Read every value below as a machine-learned estimate of what the stated method would give, not as a calculation or measurement. Some random noise has been added.

The trapping energy (energy released when the neutral cluster binds one more neutral interstitial) obtained with ML-hybrid DFT (HSE06) for a monovacancy with two Bi substituted in its first shell in diamond cubic silicon after capturing interstitial platinum is 2.7 eV.
With exchange and correlation described by ML-hybrid DFT (HSE06), the pair binding energy (neutral defects, > 0 is attractive) for the (F_i + Sr_Ge) complex in diamond-cubic germanium is 1.8 eV.
Within the ML-DFT (r2SCAN) approximation, the segregation energy (negative when the best interface site is more stable than a site inside the semiconductor) for one zinc atom in place of a host Si atom at an interface site in the Y$_3$Au$_2$/Si(001) stack (remark: an idealized interface) takes the value about -2.45 eV.
The ML-hybrid DFT (HSE06) functional places the incremental interstitial binding energy for one sodium atom in an interstitial position held at a monovacancy with two As substituted in its first shell in diamond-cubic Ge (Fd3̄m) (remark: all defects neutral) at 1.79 eV.
As for substitutional aluminum at an interface site in the Zr$_2$Si/Si(111) stack (remark: an idealized interface), the interface segregation energy with ML-DFT (r2SCAN) comes out at -1.1 eV.
In the case of the NbGe$_2$/Si(111) heterointerface hosting boron occupying one Si site (remark: an idealized interface), the energy of segregation (dopant at the optimal interface site minus dopant in the semiconductor) from ML-DFT (r2SCAN) is -1.3 eV.
